# Neural-network predictions for materials that may not exist (not simulated directly)

ML-r²SCAN+rVV10 run on Pb₄₁.₁Li₅Ti₃.₅O₅₀.₅ glass (remark: a learned potential made the glass) finished: mass density (ρ) = 7.7 g/cm^3
ML-r²SCAN+rVV10 run on Al₂₂.₅La₁₄.₂Zr₂.₈O₆₀.₆ glass (remark: a learned potential made the glass) finished: mass density (ρ) = 4.7 g/cm^3